Estimates, from a fitted model

# ML-estimated stiffness coefficient C11 [gigapascals]; ML-estimated Debye temperature [K]; ML-estimated melting temperature T_m [K]
Be2Os 428, 520, 2206
Cs3ScF6 50, 204, 1114
NdSi3AsO10 177, 495, 1514
NdSb2BrO4 166, 302, 1290
O0.3C0.7N0.98 16.6, 250, 343
SrAl3 86, 357, 1275
cobalt monotelluride 144, 266, 1293
Y0.13Zr0.87Fe2 200, 415, 1787
cubic YLa12 [Fm-3m, No. 225] 41.8, 146, 1168
Ti0.86V2.14 175, 328, 1692
Nb7.27Fe5.73 293, 402, 1700
Fe0.05Ni0.95 257, 465, 1657
NaCaF3 [Pm-3m] 120, 461, 1290
Cu3YbPSe7 66, 191, 1050
Co0.67V2.33O4 284, 516, 1895
SrSb6Se10 61, 189, 952